compound & space group & method & incompressibility [GPa] \\
\hline
LaAl2Ge2 & Pnma & ML-DFT (r2SCAN) & 73 \\
ordered MgGe0.25Si1.75 & R3 & ML-DFT (r2SCAN) & 70 \\
Sc3Tc2 & I4/mmm & ML-DFT (r2SCAN) & 97 \\
Ac3MgGa3Ge2O14 & P321 & ML-DFT (r2SCAN) & 120 \\
Pb8Si3IrO16 & I-4 & ML-DFT (r2SCAN) & 48 \\
ScAl7O12 & Pc & ML-DFT (r2SCAN) & 239 \\
ZrZn2Mg3 & Cmmm & ML-DFT (r2SCAN) & 67 \\
NbAtTe & P4/nmm & ML-DFT (r2SCAN) & 21 \\